Approximate values from a learned model for real and hypothetical materials (not simulated directly)

With ML-r²SCAN, we obtain for Ba5B4TeO14 (space group P4/mnc) a frequency of the highest polar LO mode of 1418 cm^-1.

With ML-r2SCAN+rVV10 and r2SCAN, we obtain for AcSr2Se9 (space group R3) a frequency of the highest polar LO mode of 244 cm^-1.